Surrogate-model predictions

estimated r2SCAN+rVV10 run on P63/mmc CaIn2P2(0001) on I41/a ZrGeO4(001) finished: work of separation = 1.11 J/m²
estimated r2SCAN+rVV10 run on Pnma Ru2Si(001) on Pna21 ZnSiN2(100) (remark: this method failed a lab check: work of separation) finished: work of separation = 2.35 J/m²